Estimates for ideal, clean interfaces

| compound | theory | remark | work of separation W_sep [J/m^2] |
|---|---|---|---|
| Pbcn W2C(111) on Pm-3m ErMg(100) | ML-predicted r2SCAN+rVV10 | - | 3.79 |
| cubic VN(100)/sulvanite-type Cu3VSe4(100) interface | ML-predicted r2SCAN+rVV10 | this method failed a lab check: work of separation | 0.99 |
| orthorhombic TiGe2(111)/rhombohedral CaGa2As2(10-14) interface | ML-predicted r2SCAN+rVV10 | this method failed a lab check: work of separation | 0.87 |
| orthorhombic PbBr2(101)/rock-salt NaI(110) interface | ML-predicted r2SCAN+rVV10 | - | 0.37 |
| tetragonal Ni3P(100)/L10 NbIr(110) interface | ML-predicted r2SCAN+rVV10 | - | 4.46 |
| I4/mcm V5Si3(110) on Pm-3m MgAu(100) | ML-predicted r2SCAN+rVV10 | - | 3.07 |
| orthorhombic LaRh(010)/cubic Si(110) interface | ML-predicted r2SCAN+rVV10 | this method failed a lab check: work of separation | 2.17 |
| Sr(001)/fluorite-type BaF2(111) stack | ML-predicted r2SCAN+rVV10 | this method failed a lab check: a work of adhesion's change between two substrates | 0.5 |